compound & symmetry & method & remark & result \\
\hline
monolayer ZrS3 on Cd(10-10) & - & ML-r2SCAN+rVV10 & - & unrelaxed separation energy per unit area 0.40 J/m² \\
cubic ruthenium disulfide (100)/rhombohedral chromium(III) chloride (0001) stack & - & ML-r2SCAN+rVV10 & this method failed a lab check & work of separation W$_{sep}$ 0.38 J/m² \\
Al$_{4}$Cu$_{4}$TlCs$_{3}$Se$_{12}$ & P4cc, #103 & ML-HSE06 & - & enthalpy of formation -0.88 eV atom⁻¹ \\
Bi$_{6}$Sc$_{7}$PuS$_{2}$ & P4/mmm, #123 & ML-r2SCAN & - & K$_{0}$ 65 GPa \\
In2GaAsP3H3 & Cmc21 & ML-HSEsol & - & ε(0) 9.7 \\
Ti$_{8}$PaMg$_{4}$P$_{7}$O$_{40}$ & C2, #5 & ML-r2SCAN & - & K$_{0}$ 142 GPa \\
lithium(110) coating on yttrium disilicate (110) & - & ML-r2SCAN+rVV10 with HSE06 band edges & - & Schottky barrier to the conduction band 1.25 eV \\
ZnBiO$_{2}$Cl (10-1) surface & C2/c, #15 & ML-r2SCAN+D4 & - & ionisation energy 6.60 eV \\
glassy Al$_{0.77}$B$_{0.23}$O$_{0.782}$N$_{0.479}$ & - & ML-r2SCAN+rVV10 & a learned potential made the glass & Young's modulus (Y) 170 GPa \\
cubic ruthenium aluminide (100)/cubic LuNiSb(110) stack & - & ML-r2SCAN+rVV10 & this method failed a lab check & work of separation W$_{sep}$ 3.98 J/m² \\
SnAg$_{6}$Mg (001) surface & P4/mmm, #123 & ML-RPBE & - & RPBE ΔE$_{ads}$(*O) 0.97 eV \\
Sr$_{2}$Si$_{5}$N$_{8}$ & Pmn2$_{1}$, #31 & ML-r2SCAN & - & valence-band hole effective mass 2.07 m_0 \\